Machine-learning estimates for known or invented materials (not simulated directly):

ML-DFT-r2SCAN run on triclinic Ca₃MgGaP₅ (calcium magnesium gallium phosphide) (space group P1̄, No. 2), temp. 300 K finished: monoisotopic lattice thermal conductivity = 3.5 W m⁻¹ K⁻¹
ML-DFT-r2SCAN run on hexagonal Cd₄Sb₃Te₃PSe (space group P6̄2m, No. 189), temp. 300 K finished: monoisotopic lattice thermal conductivity = 1.36 W m⁻¹ K⁻¹
ML-DFT-r2SCAN run on monoclinic Cu₂HgSiO₃Se (space group Cm, No. 8) finished: directionally averaged lattice thermal conductivity κl at 300 K for a monoisotopic composition (Peierls–Boltzmann equation, r2SCAN) = 1.01 W m⁻¹ K⁻¹
ML-r²SCAN+U run on orthorhombic ZnCdSnO₄ (zinc cadmium tin oxide) (space group Imma, No. 74), temp. 300 K finished: monoisotopic lattice thermal conductivity = 10.1 W m⁻¹ K⁻¹
ML-DFT-r2SCAN run on Ca4Pd3O10 (space group I4/mmm) finished: directionally averaged lattice thermal conductivity κl at 300 K for a monoisotopic composition (Peierls–Boltzmann equation, r2SCAN) = 6.1 W m⁻¹ K⁻¹
ML-DFT-r2SCAN run on hexagonal LiCoO₂ (lithium cobalt oxide) (space group P6₃/mmc, No. 194) finished: directionally averaged lattice thermal conductivity κl at 300 K for a monoisotopic composition (Peierls–Boltzmann equation, r2SCAN) = 30.7 W m⁻¹ K⁻¹
ML-DFT-r2SCAN run on rhombohedral BaSrNF (space group R3m, No. 160), temp. 300 K finished: monoisotopic lattice thermal conductivity = 2.82 W m⁻¹ K⁻¹
ML-DFT-r2SCAN run on tetragonal Li₄CaSi₂HgSe₈ (space group I4̄2m, No. 121), temp. 300 K finished: monoisotopic lattice thermal conductivity = 0.93 W m⁻¹ K⁻¹
ML-r²SCAN+rVV10 run on Ag2CdSiTe4 (space group I-4) finished: directionally averaged lattice thermal conductivity κl at 300 K for a monoisotopic composition (Peierls–Boltzmann equation, r2SCAN) = 0.73 W m⁻¹ K⁻¹
ML-r²SCAN+rVV10 run on trigonal Fr₂ZrAs₂S₆ (space group P3̄, No. 147), temp. 300 K finished: monoisotopic lattice thermal conductivity = 0.88 W m⁻¹ K⁻¹
ML-r²SCAN+rVV10 run on tetragonal Mg₃Cd₂GeSe₃S₄ (space group I4̄, No. 82) finished: directionally averaged lattice thermal conductivity κl at 300 K for a monoisotopic composition (Peierls–Boltzmann equation, r2SCAN) = 4.4 W m⁻¹ K⁻¹
ML-r²SCAN+rVV10 run on rhombohedral Sr₂TeBr₂ (space group R3̄m, No. 166) finished: directionally averaged lattice thermal conductivity κl at 300 K for a monoisotopic composition (Peierls–Boltzmann equation, r2SCAN) = 2.31 W m⁻¹ K⁻¹
ML-DFT-r2SCAN run on monoclinic CuFeO₂ (copper iron oxide) (space group C2/c, No. 15) finished: directionally averaged lattice thermal conductivity κl at 300 K for a monoisotopic composition (Peierls–Boltzmann equation, r2SCAN) = 12.3 W m⁻¹ K⁻¹
ML-DFT-r2SCAN run on cubic GaSCl (space group P2₁3, No. 198), temperature: 300 finished: directionally averaged lattice thermal conductivity κl at 300 K for a monoisotopic composition (Peierls–Boltzmann equation, r2SCAN) = 0.50 W m⁻¹ K⁻¹
ML-DFT-r2SCAN run on orthorhombic Li₃CeAgBi₂P (space group Pnma, No. 62) finished: directionally averaged lattice thermal conductivity κl at 300 K for a monoisotopic composition (Peierls–Boltzmann equation, r2SCAN) = 1.26 W m⁻¹ K⁻¹
ML-DFT-r2SCAN run on monoclinic BaY₂Ge₃O₁₀ (space group P2₁/m, No. 11), temp. 300 K finished: monoisotopic lattice thermal conductivity = 2.76 W m⁻¹ K⁻¹